Within ML-DFT-r2SCAN, BaSrZrSnO6 (P-1) (temperature: 300) is found to have a mean lattice thermal conductivity with one isotope of each element at 300 K by the Boltzmann equation in r2SCAN of 3.2 W/(m K).

Cs3Al2MoSe6 (P21/m) (temperature: 300) was studied in ML-r2SCAN+rVV10, where its mean lattice thermal conductivity with one isotope of each element at 300 K by the Boltzmann equation in r2SCAN equals 0.6 W/(m K).

Within ML-DFT-r2SCAN, Sr4N2HBr (R-3m) (at 300 K) is found to have an isotopically pure lattice thermal conductivity of 4 W/(m K).

Rb9La4P7 (P-1) (temperature: 300) was studied in ML-r2SCAN+rVV10, where its mean lattice thermal conductivity with one isotope of each element at 300 K by the Boltzmann equation in r2SCAN equals 0.5 W/(m K).